However they are worded, all statements below give machine-learned estimates of the named method's results, not calculations or measurements. Some random noise has been added.

As for the Nb–Ti complex (Nb_C–Ti_C) in cubic diamond (C), the E_bind for neutral defects (positive = bound) with estimated HSE06 comes out at about 1.7 eV.
Result for a vacancy of N next to interstitial Ni in wurtzite GaN (P63mc), estimated HSE06 level, binding energy (> 0 is attractive) for neutral defects: 3.3 eV.
The estimated HSE06 data give the neutral-pair binding energy (positive when the pair is more stable than its separate neutral parts) for an extra sulfur atom on the monolayer adjacent to scandium occupying one Te site in 1L MoTe2 as 2.7 eV.
Q: What is the estimated HSE06 binding energy (isolated defects minus complex) for neutral defects for an interstitial B atom neighboring a B dopant on a Sn site in rutile SnO2 (P42/mnm)? A: 4.9 eV.
Q: What is the estimated HSE06 pair binding energy (positive means attraction) for neutral defects for H on P's site next to Mo on In's site in zinc-blende InP (F-43m)? A: about 0.1 eV.
The binding energy for neutral defects (positive = bound) that estimated HSE06 assigns to chromium in an interstitial position adjacent to cobalt in an interstitial position in α-quartz GeO2 (P3121) is 1.6 eV.
